- Gd2WO6 (space group P2/c), (001) surface, from the bulk band edges: ML-DFT-HSE06 VBM depth below vacuum 7.53 eV